Surrogate-model predictions for materials that may not exist (not calculations).

We ran ML-r2SCAN+U on Cu₃Te₂O₁₀H₂ (P2₁/c) and found that its predicted bandgap energy is 1.78 eV. We ran ML-r2SCAN+rVV10 on a ScAlN₂(010) [Pmc2₁] [wurtzite (10-10)]/LaMg₂(111) [Fd3̄m] junction (remark: this method failed a lab check) and found that its W_sep is 2.02 J/m^2. When amorphous Si₆₅H₂₈N₇ (density 2.388 g/cm³) is calculated with ML-DFT-r2SCAN (remark: a learned potential made the glass), the static dielectric constant is 14.6. We ran ML-r2SCAN+U on V₃BiO₈ (Cm) and found that its electron band mass is 4.6 m_e. We ran ML-r2SCAN+rVV10 with HSE06 band edges on Se on As's site in As2S3 (P-1) (remark: further charges may be stable) and found that its (0/+1) charge transition level above the VBM is 1.01 eV. We ran ML-r2SCAN+U on SnMnCd₃O₇ (I4mm) and found that its hole effective mass mp* is 1.92 m_e. When the (111) facet of Cu₃Ge₂Te₄ (C2/c) is calculated with ML-r2SCAN+rVV10, the γ_surf is 0.41 J/m^2. When the (110) facet of CdNa₄SF₄ (I4/mmm) is calculated with ML-DFT-r2SCAN, the γ_surf is 0.42 J/m^2. When Mo(110) on MoO3(100) (molybdite structure) is calculated with ML-r2SCAN+rVV10 (remark: this method failed a lab check), the W_sep is 2.56 J/m^2. When MgPt6Sb (P4/mmm) is calculated with ML-DFT-r2SCAN, the enthalpy of formation is -0.45 eV per atom. We ran ML-DFT-r2SCAN on Zn₃Au₄Sr₂Si (P4̄m2) and found that its modulus of rigidity is 18.5 GPa. We ran ML-r2SCAN with HSE06's shift on amorphous Pb77Al9Ta9Ca5 oxide (remark: a learned potential made the glass; this method failed a lab check) and found that its predicted Tauc bandgap Eg is 2.86 eV. We ran ML-DFT-r2SCAN on a neutral Ge vacancy in TaGeSi (I4mm) (Ge-rich) and found that its defect formation energy is 1.83 eV. When a Hᵢ center in half-Heusler yttrium platinum antimonide is calculated with an ML model of the study of a defect (r2SCAN+rVV10, against HSE06's band edges) (remark: further charges may be stable), the defect formation energy at mid-gap under the most favorable growth conditions is 1.52 eV. We ran ML-r2SCAN+rVV10 on the (101̄0) facet of P₂Se₃O (P3̄1c) and found that its γ_surf is 0.19 J/m^2. We ran ML-DFT-r2SCAN on Nb₄Sr₅O₁₅ (P3̄m1) and found that its εs is 82. When SrRh6Pt4 (P-6m2) is calculated with ML-DFT-r2SCAN, the intrinsic resistivity at 300 K is 31.4 uOhm cm. When the (11̄0) facet of C₁₂P₄N₁₂ClF₃₁ (P1) is calculated with ML-r2SCAN+rVV10, the γ_surf is 0.11 J/m^2. We ran ML-BEEF-vdW, on RPBE's structures on the (001) facet of Zr₂Pd₅U (P4/mmm) and found that its adsorption energy ΔE_ads of OH calculated with the BEEF-vdW functional is -1.50 eV. When the (010) facet of CdZn₃Tm₄Ba₂Se₁₂ (P1̄) is calculated with ML-DFT-r2SCAN, the γ_surf is 0.51 J/m^2. When an As_Al center in aluminum arsenide (F4̄3m) is calculated with ML-DD-RSH-CAM (remark: further charges may be stable), the (0/+1) charge transition level above the VBM is 1.28 eV. When SnAgYb (P6̄m2) is calculated with ML-DFT-r2SCAN, the bulk modulus is 61 GPa. We ran ML-r2SCAN+rVV10 with HSE06 band edges on Nd on Sn's site in BaSnS3 (Pnma) (in the growth that favours it most) (remark: further charges may be stable) and found that its formation energy with the Fermi level at midgap is 1.22 eV. We ran ML-r2SCAN+rVV10 with HSE06 band edges on InTaO₄(010) (wolframite structure) with a Ni(001) overlayer and found that its ΦBn is 1.78 eV.